Surrogate-model predictions

We ran surrogate HSE06 on Si on Zr's site next to Ta on Hf's site in Hf0.5Zr0.5O2 in hafnia's polar orthorhombic form, with Hf and Zr in alternate (001) planes and found that its association energy for Si_Zr(-2) + Ta_Hf(0) → Si_Zr–Ta_Hf(-2) is 0.25 eV.